The numbers that follow are not calculations or measurements: all are machine-learned estimates of what the specified method would give. Some random noise has been added.

The ML-predicted HSE06 binding energy (isolated defects minus complex) for neutral pair from neutral constituents for the As_Ge–Hf_Ge center in zinc-blende SiGe (an ordered alloy) is about 0.87 eV.
The minimum segregation energy (interface minus semiconductor interior, at the most favourable site) that ML-predicted r2SCAN assigns to the Ni_i defect at an interface site in the RhSi/Si(110) stack (remark: an idealized interface) is -1.2 eV.
What does ML-predicted r2SCAN give for the segregation energy (minimum dopant energy over interface sites minus its energy within the semiconductor) of Sb on the Si sublattice where V meets SiGe(100) (remark: an idealized interface)? -0.86 eV.
Here the relaxed film-substrate work of separation for an interface holding O at 12.5 atoms per nm² between In(101) and rock salt-structured TiN(110) (remark: this method has passed no lab check, and failed one on pairs that react) is given by ML-predicted r2SCAN+rVV10 as about 1.2 J/m².
For Br occupying one S site and a vacant S site side by side in single-layer MoS2, we find the ML-predicted HSE06 neutral-pair binding energy (positive when the pair is more stable than its separate neutral parts) to be 1.5 eV.
For a system consisting of the complex formed by substitutional Pt and the O interstitial in Si (silicon), the ML-predicted HSE06 E_b (neutral pair from neutral constituents, isolated defects minus complex) is 0.5 eV.
The entry for an interstitial Co atom trapped by a single Ga2V defect in diamond-cubic Ge (Fd-3m) records the ML-predicted HSE06 interstitial detachment energy (cost of moving the added interstitial far from the cluster, all species neutral) as 2.6 eV.
The table lists the ML-predicted r2SCAN relaxed separation work for an interface holding 7.3 atoms/nm² of H between Ag(111) and SiO2(101) (α-cristobalite type) (remark: not checked against measurements) as 0.0 J/m².
Estimated impurity-modified work of separation for Nb(110) bonded to Pb-terminated tetragonal perovskite-structured PbTiO3(100) with 9.2 O atoms per square nanometre in between (remark: this method failed a lab check: a work of adhesion's change between two substrates) (ML-predicted r2SCAN+rVV10): 0.65 J/m².
For the relaxed separation energy per unit area for the Au(111)/α-MoB-structured WB(112) interface with 1.4e15 atoms/cm² of B (remark: not checked against measurements), the ML-predicted r2SCAN value is 1.0 J/m².
The table lists the ML-predicted r2SCAN dopant segregation energy for In substituting for Si at the SiGe(100) face beneath a layer of a-Dy2O3 (remark: an idealized interface; a learned potential made the glass) as -0.4 eV.
The binding energy (positive if they attract) (between neutral defects) that ML-predicted HSE06 assigns to Bi on O's site next to vanadium on Ti's site in anatase TiO2 (I41/amd) is about 2.58 eV.
Result for a complex of a silver interstitial and a lithium interstitial (Ag<sub>i</sub>–Li<sub>i</sub>) in beta-Ga<sub>2</sub>O<sub>3</sub>, ML-predicted HSE06 level, pair binding energy (energy cost of separating the pair) for neutral defects: 0.52 eV.
